Calculated results with some random noise added

At the approximate DFT-HSE06 level, In_{Hf}–Ti_{Hf} in monoclinic hafnia (space group P2_1/c) (remark: the host may rearrange around In_Hf–Ti_Hf(+1); the host may rearrange around In_Hf(+1)) shows a complex binding energy for In_{Hf} (q = +1) + Ti_{Hf} (q = 0) → (In_{Hf}–Ti_{Hf}) (q = +1) (energy released on pairing) of 0.62 eV.
At the approximate DFT-HSE06 level, C_{Si}–F_{C} in 4H-silicon carbide shows a complex binding energy for E_F at the VBM (energy released on pairing) of 1.81 eV.
At the approximate DFT-HSE06 level, Ga_{Al}–N_{O} in theta-aluminum oxide shows a complex binding energy for Ga_{Al} (q = 0) + N_{O} (q = 0) → (Ga_{Al}–N_{O}) (q = 0) (energy released on pairing) of 0.66 eV.
At the approximate DFT-HSE06 level, Al_{Ga}–Mg_{Ga} in wurtzite gallium nitride shows a complex binding energy for E_F at midgap (energy released on pairing) of -0.14 eV.